Compound & Symmetry & Functional & Elastic constant (C66) [GPa] \\
\hline
SrCaNi2Ir & P4mm & ML-r²SCAN & 38.1 \\